Approximate values from a learned model (not calculations):

ML-HSE06 run on Li2MgHfS4 (#12) finished: net magnetic moment μ = 0.000 Bohr magnetons per atom